{"compound": "tetragonal Sn (100)/chalcopyrite AgInTe2 (001)", "method": "ML-r²SCAN+rVV10", "remark": "this method failed a lab check", "work of separation [J m⁻²]": 0.71}
{"compound": "Ba2MgIrO6", "space_group": "P63mc", "system": "(0001) surface", "method": "ML-r²SCAN+U", "ionization energy [eV]": 3.90}
{"compound": "Pm-3m NdCd(100) on I4/mmm Ba2PbO4(001)", "method": "ML-r²SCAN+rVV10 with HSE06 band edges", "remark": "this method failed a lab check; 4f levels left out", "Ec − EF at the interface [eV]": -0.35}
{"compound": "Cd3LiPN4", "space_group": "P-43m", "method": "ML-r²SCAN", "compression modulus [GPa]": 137}
{"compound": "(01-15)-oriented barium cerate surface", "space_group": "R-3", "method": "ML-r²SCAN", "surface energy [J m⁻²]": 0.69}
{"compound": "TaTlK2Se4", "space_group": "Fddd", "method": "ML-r²SCAN+rVV10", "mh* [m0]": 1.32}
{"compound": "CuSc6Sb4As", "space_group": "I-4m2", "method": "ML-r²SCAN", "electron-phonon resistivity at 300 K [μΩ-cm]": 49}
{"compound": "Bi13Lu3La6Te20", "space_group": "R3m", "system": "at a temperature of 300 K", "method": "ML-r²SCAN+rVV10", "isotopically pure κph [W/(m K)]": 0.88}
{"compound": "Sc2Ca7O10", "space_group": "P-1", "method": "ML-r²SCAN", "mh* [m0]": 2.68}
{"compound": "Ag2NaAsO4", "space_group": "I-42m", "method": "ML-HSE", "estimated bandgap energy [eV]": 1.77}
{"compound": "Si/In0.3125Al0.3125Ga0.375P0.875Sb0.125 on a (001) Ge substrate", "method": "ML-HSE06 with spin–orbit coupling", "remark": "this method failed a lab check", "band offset VBM(Si) − VBM(In0.3125Al0.3125Ga0.375P0.875Sb0.125) [eV]": 0.14}
{"compound": "LaTl2RbCl6", "space_group": "R3", "method": "ML-r²SCAN+rVV10", "mh* [m0]": 4.4}
{"compound": "ThAg2HgTe3S", "space_group": "Cm", "method": "ML-HSE", "high-frequency relative permittivity": 8.7}
{"compound": "Pt (111)/YTaO4 (010)", "method": "ML-r²SCAN+rVV10 with HSE06 band edges", "Ec − EF at the interface [eV]": 1.93}
{"compound": "non-crystalline Si21Al15.8O58.1N5.1", "method": "ML-r²SCAN+rVV10", "remark": "a learned potential made the glass", "formation energy E_f [eV atom⁻¹]": -2.86}
{"compound": "TiSe/AlN (0001) Schottky contact", "method": "ML-r²SCAN with HSE06 band edges", "remark": "this method failed a lab check", "Ec − EF at the interface [eV]": 1.39}